# A fitted model's guesses for materials that may not exist

Crystal, Space group, Theory, Remark, Result
a-Ti0.77Si0.17Nb0.06O0.871N0.773, -, ML-r2SCAN+rVV10, a learned potential made the glass, modulus of elasticity 154 GPa
Ta2MoMg6, "C2/m, no. 12", ML-r2SCAN+rVV10, -, plasma frequency 3.38 eV